Estimated by a model fitted to DFT

We ran surrogate r²SCAN+rVV10 on the Pt2Si3(0001) [P6_3/mmc]/YB4(110) [P4/mbm] interface and found that its ideal work of separation is 3.36 J m-2.
When the TaSi2(0001) [P6_422]/Nb3Te(111) [Pm-3n] interface is calculated with surrogate r²SCAN+rVV10, the ideal work of separation is 3.88 J m-2.
We ran surrogate r²SCAN+rVV10 on the NiSb2(010) [Pnnm]/GaSb(110) [F-43m] interface (remark: this method failed a lab check: work of separation) and found that its ideal work of separation is 0.76 J m-2.
When I4/mcm Co2B(101) on Fm-3m Rh(110) is calculated with surrogate r²SCAN+rVV10, the ideal work of separation is 4.39 J m-2.
We ran surrogate r²SCAN+rVV10 on the TaN(10-10) [P-6m2]/HfSiO4(110) [I4_1/amd] interface (remark: this method failed a lab check: work of separation) and found that its ideal work of separation is 1 J m-2.
We ran surrogate r²SCAN+rVV10 on the TiRu(110) [Pm-3m]/CdP2(100) [Pna2_1] interface (remark: this method failed a lab check: work of separation) and found that its ideal work of separation is 2.21 J m-2.
When the HfN(100) [Fm-3m]/Ti2GaC(10-10) [P6_3/mmc] interface is calculated with surrogate r²SCAN+rVV10, the ideal work of separation is 3.09 J m-2.
We ran surrogate r²SCAN+rVV10 on the Hf2S(10-10) [P6_3/mmc]/LaH2(111) [Fm-3m] interface and found that its ideal work of separation is 1.45 J m-2.
We ran surrogate r²SCAN+rVV10 on the LuS(100) [Fm-3m]/Sm2O2Te(101) [I4/mmm] interface (remark: this method failed a lab check: work of separation) and found that its ideal work of separation is 1.14 J m-2.
We ran surrogate r²SCAN+rVV10 on the BaH2(100) [Pnma]/PdP2O6(210) [Pmna] interface and found that its ideal work of separation is 2.58 J m-2.
When the MgAu(110) [Pm-3m]/GdGaO3(100) [Pnma] interface is calculated with surrogate r²SCAN+rVV10 (remark: this method failed a lab check: work of separation), the ideal work of separation is 1.16 J m-2.
We ran surrogate r²SCAN+rVV10 on the V3Si(100) [Pm-3n]/Pd3S(111) [Cmcm] interface and found that its ideal work of separation is 4.35 J m-2.
When Fm-3m SnF3(111) on Pnma BaCO3(001) is calculated with surrogate r²SCAN+rVV10, the ideal work of separation is 0.65 J m-2.
When the Mo3Al2C(100) [P4_132]/Co2MnSn(100) [Fm-3m] interface is calculated with surrogate r²SCAN+rVV10, the ideal work of separation is 4.91 J m-2.
We ran surrogate r²SCAN+rVV10 on the V6C5(0001) [P3_112]/CdSe(0001)B [P6_3mc] interface (remark: this method failed a lab check: work of separation) and found that its ideal work of separation is 1.65 J m-2.
When the Ta2C(01-11) [P-3m1]/TbAs(100) [Fm-3m] interface is calculated with surrogate r²SCAN+rVV10, the ideal work of separation is 2.08 J m-2.
We ran surrogate r²SCAN+rVV10 on the Au(111) [Fm-3m]/Na3Sb(0001) [P6_3/mmc] interface (remark: this method failed a lab check: work of separation) and found that its ideal work of separation is 1.05 J m-2.
When the TaN(11-20) [P-62m]/ZnS(110) [F-43m] interface is calculated with surrogate r²SCAN+rVV10 (remark: this method failed a lab check: work of separation), the ideal work of separation is 0.35 J m-2.
When the TaNi3(001) [Pmmn]/ZrH2(101) [I4/mmm] interface is calculated with surrogate r²SCAN+rVV10, the ideal work of separation is 3.14 J m-2.
We ran surrogate r²SCAN+rVV10 on Li(110) on HfSi2(111) (C49 structure) (remark: this method has passed no lab check, and failed one on pairs that react) and found that its ideal work of separation is 2.06 J m-2.
We ran surrogate r²SCAN+rVV10 on P63/mcm Hf5Al3N(0001) on R-3m NaYS2(0001) (remark: this method failed a lab check: work of separation) and found that its ideal work of separation is 1.44 J m-2.
When P-4m2 HgCdTe2(100) [zincblende (110)] on P63/mmc BN(0001) is calculated with surrogate r²SCAN+rVV10, the ideal work of separation is 0.24 J m-2.
When the FeB(001) [Pnma]/SrNbO3(010) [Pnma] interface is calculated with surrogate r²SCAN+rVV10, the ideal work of separation is 2.87 J m-2.
We ran surrogate r²SCAN+rVV10 on the LaCu2(10-10) [P6/mmm]/Pt(111) [Fm-3m] interface and found that its ideal work of separation is 4.09 J m-2.
We ran surrogate r²SCAN+rVV10 on the ScGe(001) [Cmcm]/Ta2B(211) [I4/mcm] interface and found that its ideal work of separation is 3.07 J m-2.
When the TaN(10-10) [P-62m]/LiAlGe(110) [F-43m] interface is calculated with surrogate r²SCAN+rVV10 (remark: this method failed a lab check: work of separation), the ideal work of separation is 2.29 J m-2.
We ran surrogate r²SCAN+rVV10 on the Bi2Ru2O7(100) [Fd-3m]/NiB(010) [Cmcm] interface and found that its ideal work of separation is 1.27 J m-2.
When the AuZn(110) [Pm-3m]/Nb5Ge3(211) [I4/mcm] interface is calculated with surrogate r²SCAN+rVV10, the ideal work of separation is 2.84 J m-2.
We ran surrogate r²SCAN+rVV10 on the Cr2O3(0001) [R-3c]/ZrO2(001) [P4_2/nmc] interface and found that its ideal work of separation is 1.16 J m-2.
We ran surrogate r²SCAN+rVV10 on the BaPdS2(110) [Cmcm]/K2Se(111) [Fm-3m] interface and found that its ideal work of separation is 0.42 J m-2.
When the TaAs2(10-1) [C2/m]/BeF2(10-11) [P3_121] interface is calculated with surrogate r²SCAN+rVV10 (remark: this method failed a lab check: work of separation), the ideal work of separation is 0.46 J m-2.
When Pnma TiB(001) on Pbcn FeAl3Si2(001) is calculated with surrogate r²SCAN+rVV10, the ideal work of separation is 4.24 J m-2.